Compound  Space group  Case  Functional  Enthalpy of dissolution of the solute from its elemental form [eV]
fcc Pt  -  dilute limit of Si doping  ML-r2SCAN  -1.40
Ta  Im-3m  dilute Te solute  ML-r2SCAN  0.18